GaSrN (P4/nmm), (201) surface plane by ML-r²SCAN -> electron work function 2.7 eV
Pu3ThCs2O12 (C2/m) by ML-r²SCAN -> conduction-band effective mass 4 m0
YPd3C4 (Pm-3m), (100) surface by an ML model of the study of adsorption in HSE06 (starting from r²SCAN's structures) -> HSE06 ΔE_ads(S) -1.5 eV
Ti2Ca3O7 (Cmc21), point defect Pt_Ti by ML-r²SCAN with HSE06 band edges (remark: further charges may be stable) -> acceptor ionization energy (0/-) 3.5 eV